- La2 Pb5 Sn3 in P-4m2: ML-r2SCAN meta-GGA enthalpy of formation -0.34 eV atom⁻¹
- NiPdPt2O6 in Cmmm, (100) surface, from the bulk band edges: ML-HSE06 hybrid DFT valence band maximum below the vacuum level 6.56 eV